Machine-learning estimates, not calculations

formula, symmetry, system, method, remark, result
4H-SiC, P63mc, "Si-vacancy-assisted migration of Si-site vanadium, neutral charge state", estimated r2SCAN, -, migration barrier 4.98 eV
HfO2, Pca21, "Mn(Hf) diffusing via V(Hf) carrying total charge -1, polar orthorhombic", estimated r2SCAN, -, hopping barrier for long-range diffusion 2.75 eV
β-Ga2O3, -, B on the Ga sublattice with Li at a site normally held by Ga as its nearest neighbour, estimated HSE06, -, "binding energy, neutral complex from neutral partners 0.6 eV"
α-quartz SiO2, -, "Si vacancy next to an extra, interstitial F atom", estimated HSE06, -, fixed-charge binding energy (q = +1) 2.89 eV
"zircon, ZrSiO4", -, Sr on the Zr sublattice directly beside S at a site normally held by O, surrogate HSE06, shallow levels aren't counted, 0/-2 ionization level above the VBM 2.43 eV
c-BN, -, Cl interstitial next to a H_i interstitial, surrogate HSE06, -, binding energy for Cl_i(0) + H_i(+1) → Cl_i–H_i(+1) 1.35 eV
wurtzite GaN, P63mc, 1NN complex of Ta on the Ga sublattice with substitutional C on the Ga site, ML-estimated HSE06, shallow levels aren't counted, ε(+3/+2) above the valence band maximum 2.15 eV
θ-Al2O3, C2/m, 1NN complex of substitutional Si on the Al site with a single S atom replacing O, ML-predicted HSE06, shallow levels aren't counted, thermodynamic charge transition level (+3/+1) from the valence band 0.54 eV
wurtzite ZnO, -, In_Zn substitutional defect adjacent to substitutional Sb on the Zn site, ML-estimated HSE06, -, reaction energy gain for In_Zn(+1) + Sb_Zn(+2) → In_Zn–Sb_Zn(+3) -0.89 eV
quartz-type GeO2, -, In on Ge's site next to K on Ge's site, ML-predicted HSE06, -, binding energy with the Fermi level at mid-gap 0.32 eV
baddeleyite (ZrO2), -, Cu_i interstitial beside N substituting for O, estimated HSE06, -, binding energy of the +1 complex 0.88 eV
sinoite (Si2N2O), -, Ti_Si-H_i pair, ML-estimated HSE06, -, stabilization energy of the pair in Ti_Si(-2) + H_i(-1) → Ti_Si–H_i(-3) -0.58 eV
Si, -, "interstitial Cr carrying total charge +1, diamond-cubic", ML-predicted r2SCAN, -, migration barrier 0.8 eV
tetragonal rutile SnO2, -, nearest-neighbour configuration of a single In atom replacing Sn and a single In atom replacing Sn, surrogate HSE06, shallow levels aren't counted, +1/0 level relative to the VBM 0.13 eV
"Hf0.5Zr0.5O2 in hafnia's polar orthorhombic form, with Hf and Zr in alternate (001) planes", -, nearest-neighbour pair of a single Hf vacancy and one Mg atom in place of a host Hf atom, estimated HSE06, -, binding energy (positive if they attract) (Mg_Hf(-2) + v_Hf(-4) → Mg_Hf–v_Hf(-6)) -0.9 eV